| Compound | Theory | Remark | Ec − EF at the interface [eV] |
|---|---|---|---|
| cubic Cu(110) contact to orthorhombic GeS(001), lattice match 3 | ML-r²SCAN+rVV10 with HSE06 band edges | this method failed a lab check | 1.04 |
| Pmn21 WTe2(001) on Fm-3m PbSe(110) | ML-r²SCAN+rVV10 with HSE06 band edges | this method failed a lab check | 0.15 |
| tetragonal ZrSiS(001) contact to tetragonal ZnSnSb2(100) | ML-r²SCAN+rVV10 with HSE06 band edges | this method failed a lab check | 0.38 |
| hexagonal Mg(10-11) contact to cubic PbSe(111) | ML-r²SCAN+rVV10 with HSE06 band edges | this method failed a lab check | -0.35 |